Estimates for ideal, clean interfaces

- orthorhombic RuB2(100)/tetragonal Cu2HgSiTe4(103) junction: surrogate r2SCAN+rVV10 (remark: this method failed a lab check: work of separation) work of separation W_sep 1.47 J m⁻²
- Ag(111)–Mo2C(111) interface: surrogate r2SCAN+rVV10 (remark: this method has passed no lab check, and failed one on pairs that react) work of separation W_sep 2.33 J m⁻²
- cubic LaZn(100)/rhombohedral KLaTe2(11-20) junction: surrogate r2SCAN+rVV10 (remark: this method failed a lab check: work of separation) work of separation W_sep 0.92 J m⁻²
- antifluorite Rh2P(111)/tetragonal Mn2Au(001) junction: surrogate r2SCAN+rVV10 work of separation W_sep 3.18 J m⁻²
- cubic Fe(110)/orthorhombic Pt3Ge2(100) junction: surrogate r2SCAN+rVV10 work of separation W_sep 3.75 J m⁻²
- cubic ZrO2(111)/trigonal La2O2S(0001) junction: surrogate r2SCAN+rVV10 work of separation W_sep 0.98 J m⁻²
- fcc Cu(100)/cubic ScSe(100) junction: surrogate r2SCAN+rVV10 work of separation W_sep 1.45 J m⁻²
- C49 ZrSi2(001)/PbFCl-type LaSF(001) junction: surrogate r2SCAN+rVV10 (remark: this method failed a lab check: work of separation) work of separation W_sep 0.95 J m⁻²